CrMg3P3 (P6_3/mmc, #194) was studied in ML-r2SCAN shifted to the HSE06 gap, where its refractive index extrapolated to infinite wavelength equals 3.5.
Within ML-r2SCAN shifted to the HSE06 gap, B4La4O15SrTi (Cmmm, #65) is found to have a refractive index extrapolated to infinite wavelength of 1.9.
Within ML-r2SCAN+U shifted to the HSE06 gap, CoNaO6Te2 (P-1, #2) is found to have a refractive index extrapolated to infinite wavelength of 2.0.
GaAlSe3 (P21/m) was studied in ML-r2SCAN+rVV10 shifted to the HSE06 gap, where its refractive index extrapolated to infinite wavelength equals 2.5.
C3CsN3NiS3 (P2_1/c, #14) was studied in ML-r2SCAN shifted to the HSE06 gap, where its refractive index extrapolated to infinite wavelength equals 1.9.
Within ML-r2SCAN shifted to the HSE06 gap, Na2Ca2Se3 (C2) is found to have a refractive index extrapolated to infinite wavelength of 2.1.
Within ML-r2SCAN+U+rVV10 shifted to the HSE06 gap, Co2NiO6 (C2/m, #12) is found to have a refractive index extrapolated to infinite wavelength of 3.0.
Within ML-r2SCAN+U shifted to the HSE06 gap, Fe3Mo4NiO16 (C2, #5) is found to have a refractive index extrapolated to infinite wavelength of 2.4.